Estimates, from a fitted model

The ML-estimated lattice constant a of Mn4Co3SrO12 [Im-3] lies near 0.720 nm.
The ML-estimated lattice constant a of KHgPO4 [P-421m] lies near 0.3985 nm.